Learned estimates of DFT results (not first-principles results).

With ML-DFT (r2SCAN), we obtain for the (110) surface of Ba4Pu3O10 (space group I4/mmm) a surface energy of 0.85 J/m².
Calculations on Y2GeO5(010) (space group Cmc21) (from the bulk band edges) with ML-DFT (r2SCAN) yield an ionization energy of 7.50 eV.
With an ML model of an optimally tuned hybrid with spin-orbit coupling, we obtain for SrHf4N6 (space group Cmcm) a predicted band gap of 1.49 eV.
With ML-r2SCAN+rVV10, we obtain for TiAl (101) bonded to Pt2Si (101) (ThH2 structure) (remark: this method failed a lab check) a work of separation of 3.51 J/m².
Calculations on Hf3Ru (space group I-4) with ML-DFT (PBEsol) yield a shear modulus of 39.2 GPa.
Calculations on amorphous Si39B37Al24 oxynitride with 31% N with ML-DFT (r2SCAN) (remark: a learned potential made the glass) yield a static dielectric constant of 5.61.
Calculations on amorphous Si90Sr10 oxynitride with 14% N with ML-DFT (r2SCAN) (remark: a learned potential made the glass) yield a formation energy of -2.64 eV/atom.
Calculations on N on O's site in Pb2AlNbO6 (space group Fm-3m) with an ML model of the study of a defect (r2SCAN, against HSE06's band edges) (remark: further charges may be stable) yield a defect's formation energy in mid-gap, under the growth that favours it of 2.57 eV.
With ML-DFT (r2SCAN), we obtain for Na4CaU3P8 (space group R-3m) an electron effective mass of 9.7 electron masses.
Calculations on boron phosphorus calcium oxide glass (B0.37P0.32Ca0.31O1.665) with ML-r2SCAN+rVV10 (remark: a learned potential made the glass) yield a Young's modulus of 56 GPa.
With ML-DFT (r2SCAN), we obtain for BaCaAgGe (space group F-43m) a predicted band gap of 0.00 eV.
Calculations on the neutral Ni vacancy in NiVS (space group P213) (Ni-rich) with ML-DFT (r2SCAN) yield a formation energy of 0.76 eV.
With ML-DFT (r2SCAN), we obtain for amorphous Si55Y24Al21 oxide (remark: a learned potential made the glass) a predicted gap with tail states of 4.67 eV.
With ML-r2SCAN+U, we obtain for Ag2TiO3 (space group P-1) a formation energy of -1.75 eV per atom.
Calculations on monolayer GeS on TaS2 with ML-r2SCAN+rVV10 with HSE06 band edges (remark: this method failed a lab check) yield an electron barrier of 2.23 eV.
With ML-DFT (r2SCAN), we obtain for ordered Zn0.6Cd0.4S(30-1) (space group C2) an ionization energy of 6.30 eV.